Values estimated by a neural network for known or invented materials.

1. tetragonal barium orthostannate (001)/orthorhombic yttrium fluoride (111) interface: ML-r2SCAN+rVV10 (remark: this method failed a lab check) W$_{sep}$ 0.79 J/m2